Surrogate-model predictions

With surrogate HSE06, we obtain for boron incorporated on the hafnium sublattice neighboring gallium incorporated on the oxygen sublattice in HfZrO₄ in Pc (an ordered alloy) (remark: shallow levels aren't counted) a (4−/3−) defect level above the top of the valence band of 5.01 eV.